Task: estimate the ML-HSE06 result for PdNiYSi2 (P4/nmm).
Answer: predicted band gap 0.00 eV

Q: What does ML-HSE06 give for ordered Mg0.75Cd0.25O (Pmmm)?
A: The predicted band gap is 3.56 eV.

Q: What does ML-HSE06 give for zirconyl carbonate (ZrO(CO3)) (Pbcm)?
A: The predicted band gap is 5.20 eV.

Task: estimate the ML-HSE06 result for NpPu2K3O9 (P-3m1).
Answer: predicted band gap 2.29 eV

Q: What does ML-HSE06 give for Al2CaSiP4 (I-4)?
A: The predicted band gap is 1.82 eV.

Q: What does ML-HSE06 give for PtY4Se3 (Pmma)?
A: The predicted band gap is 0.00 eV.

Q: What does ML-HSE06 give for AlMg2SbO6 (R3)?
A: The predicted band gap is 5.29 eV.

Task: estimate the ML-HSE06 result for SrRhV2O8 (C2/m).
Answer: predicted band gap 1.55 eV

Q: What does ML-GW (G₀W₀@r²SCAN) give for In7ScBa4O16 (P21)?
A: The predicted band gap is 3.51 eV.

Q: What does ML-HSE06 give for H3C5BrO2F (P21/c)?
A: The predicted band gap is 3.61 eV.

Q: What does ML-HSE06 give for Ge3Se4 (P-1)?
A: The predicted band gap is 1.21 eV.

Q: What does ML-HSE06 give for AgGeS2 (Pmn21)?
A: The predicted band gap is 0.09 eV.

Task: estimate the ML-PBE0 result for Ca2Ga2O2S3 (P-3m1).
Answer: predicted band gap 3.45 eV

Task: estimate the ML-HSE06 result for AlSiP14 (P321).
Answer: predicted band gap 0.12 eV

Q: What does ML-HSE06 give for MoCd3Mg8S12 (P1)?
A: The predicted band gap is 1.57 eV.

Task: estimate the ML-HSE06 result for Ca20H27C5N7 (R3m).
Answer: predicted band gap 2.12 eV

Q: What does ML-HSE06 give for PdSi4O9Gd2 (P3m1)?
A: The predicted band gap is 1.71 eV.

Task: estimate the ML-HSE06 result for BeRbCsCl4 (P21/m).
Answer: predicted band gap 6.90 eV

Q: What does ML-HSE06 give for ordered Ba0.5Sr0.5Te (P4/mmm)?
A: The predicted band gap is 2.32 eV.

Q: What does ML-HSE06 give for K6Tl6Zn2Po6Pt (C2/m)?
A: The predicted band gap is 0.71 eV.

Q: What does ML-HSE06 give for LiZn6IrMo16O56 (P1)?
A: The predicted band gap is 2.69 eV.

Q: What does ML-HSE06 give for V4TiS8 (P63mc)?
A: The predicted band gap is 0.69 eV.

Q: What does ML-HSE06 give for Ti3FeNaO8 (Cm)?
A: The predicted band gap is 3.75 eV.

Task: estimate the ML-HSE06 result for La2Mn3ZnGe4 (P-4m2).
Answer: predicted band gap 0.00 eV